Calculated results with some random noise added

At the approximate r2SCAN level, the 0 state of Mo_int in bulk 2H-WS2 (remark: r2SCAN's barrier changed by -0.24 eV from the smaller supercell to the larger, so it may not be converged in the cell's size; In r2SCAN, at the lowest form or the saddle, the supercell's whole layers have slid past each other by 0.3 Å, which one atom in a real crystal can't cause, so the real barrier may differ) shows a kinetic barrier to long-range diffusion (within the (0 0 1) plane) of 0.58 eV.
According to approximate HSE06, N_O bound to a nearest-neighbour O vacancy [-1] in rock-salt MgO has a kinetic barrier to long-range diffusion (in all three dimensions) of 5.06 eV.
At the approximate r2SCAN level, Cu atom at an interstitial site [+2] in polar orthorhombic HfO2 (unpaired electrons: 1) shows a hopping barrier for long-range diffusion (along [0 0 1]) of 1.99 eV.
According to approximate r2SCAN, interstitial Ag in charge state 0 in BN [F-43m] (zinc-blende, unpaired electrons: 1) has a migration barrier (in all three dimensions) of 2.88 eV.
According to approximate HSE06, interstitial ruthenium diffusion in ZnSe [F-43m] (zinc-blende, charge +2) (remark: The program warned of excitonic_instability at the lowest form or on the highest hop, so an electronic state may not be the lowest; At the highest saddle the closed shell isn't the lowest electronic state; If the spin changes on the way, to 2 unpaired electrons, the barrier in r2SCAN in the smaller cell could be as low as 1.50 eV; If the spin changes on the way, to 4 unpaired electrons, the barrier in r2SCAN could be as low as 1.34 eV) has a diffusion barrier (in all three dimensions) of 2.31 eV.
At the approximate r2SCAN level, migration of interstitial chlorine in In2O3 [Ia-3] (bixbyite, charge -1) shows a migration barrier (in all three dimensions) of 2.52 eV.
According to approximate r2SCAN, W in interstitial configuration, q = +2 in bixbyite Y2O3 (unpaired electrons: 2) has a kinetic barrier to long-range diffusion (in all three dimensions) of 2.58 eV.
According to approximate r2SCAN, the +1 state of K_int in InP [F-43m] (zinc-blende) has a migration barrier (in all three dimensions) of 1.46 eV.
According to approximate r2SCAN, diffusing Cl interstitials, q = +1 in ZrO2 (tetragonal) (remark: r2SCAN's barrier changed by -1.27 eV from the smaller supercell to the larger, so it may not be converged in the cell's size; With this defect the whole of the smaller supercell can distort from the tetragonal structure, and fall in r2SCAN by 1.2 eV) has a migration barrier (within the (0 0 1) plane) of 1.02 eV.
At the approximate r2SCAN level, Sn_i in the +4 charge state in LiTaO3 [R3c] (rhombohedral) (remark: In r2SCAN the search met a form with two or more host atoms on other elements' sites, 2.0 eV under the path's top) shows a migration energy (in all three dimensions) of 3.73 eV.
At the approximate r2SCAN level, Ti_int carrying total charge +2 in β-Ga2O3 (remark: In r2SCAN a form with the displaced host atom further from the guest, or the host further rearranged, lies up to 0.2 eV below the lowest compact form; In r2SCAN, at the highest saddle, a mostly filled level lies 0.21 eV above the host's conduction edge, so with that method's gap the defect may not hold this charge there; The program warned of excitonic_instability at the lowest form or on the highest hop, so an electronic state may not be the lowest; At the highest saddle the closed shell isn't the lowest electronic state) shows an activation energy for migration (along [0 0 1]) of 1.05 eV.
At the approximate r2SCAN level, Se_As bound to a nearest-neighbour As vacancy, q = +2 in zinc-blende GaAs (remark: The guest and the vacancy have formal charges of one sign, so they may repel, and be kept together only by the definition) shows an activation energy for migration (in all three dimensions) of 2.39 eV.